To the reader: each result here is what a machine-learned model estimates the named functional would give, not a calculation or measurement. Some random noise has been added.

Property: binding energy (positive if they attract) (between neutral defects); system: As on O's site next to vanadium on Ga's site in β-Ga2O3 (C2/m); surrogate hybrid DFT (HSE06) value: about 1.6 eV.
For a nearest-neighbor $\mathrm{Ga_{Zr}}$–$\mathrm{Re_{Zr}}$ pair in monoclinic zirconia (P2$_{1}$/c), we find the surrogate hybrid DFT (HSE06) E$_{bind}$ (positive = bound) for neutral pair from neutral constituents to be 1.50 eV.
The short answer is that the surrogate hybrid DFT (HSE06) E_bind for neutral pair from neutral constituents (positive = bound) for B on Zn's site next to interstitial Fe in ZnTe (F-43m) is 2.65 eV.
We report the surrogate hybrid DFT (HSE06) binding energy for neutral defects (energy released on pairing) for Hf on In's site next to Sb on In's site in CuAu-I ordered InGaAs2 (P-4m2, an ordered alloy) as 0.4 eV.
For a Ba–Co defect pair (Ba(Hf)–Co(i)) in ferroelectric orthorhombic HfO2, we find the surrogate hybrid DFT (HSE06) pairing energy for neutral pair from neutral constituents (positive = bound) to be 5.26 eV.
What does surrogate hybrid DFT (HSE06) give for the binding energy E$_{b}$ (energy cost of separating the pair) for neutral defects of the v$_{\mathrm{Hf}}$–W$_{\mathrm{Si}}$ pair in hafnium silicate (HfSiO$_{4}$) (#141)? 4.96 eV.
Q: What is the surrogate hybrid DFT (HSE06) binding energy of the complex (positive = bound) for neutral defects for the B_i–Nb_Zr pair in baddeleyite (zirconium(IV) oxide)? A: 0.20 eV.
The surrogate hybrid DFT (HSE06) result for the pairwise binding energy of S at a site normally held by Se paired with a single F adatom at nearest-neighbour distance in monolayer MoSe$_2$ (remark: all defects neutral) is about 1.1 eV.
For an indium vacancy neighboring iron replacing indium (V_In–Fe_In) in InGaZnO4 (P2/m, #10, ordered alloy phase), surrogate hybrid DFT (HSE06) gives the binding energy (positive if they attract) (between neutral defects) as 1.3 eV.
With the surrogate hybrid DFT (HSE06) functional, the binding energy (positive if they attract) (between neutral defects) for the Co_i-Ru_i associate in ZnTe works out to 1.3 eV.
